ML-r²SCAN predicts that Na3AgC2N4 in C2/m has a strongest infrared line of 2100 cm-1.
ML-r²SCAN gives Na2LaMg4Np in C2/m a resistivity times mean free path of 38.2 ×10⁻¹⁶ Ω m².
ML-r2SCAN + spin-orbit coupling gives Cs2KAlO3 in C2/m a valence spin splitting coefficient α of 0.0000 eV Å.
ML-r²SCAN predicts that Mg3CuAg4 in I4/mmm has a cohesive energy with spin-orbit coupling of 2.73 eV/atom.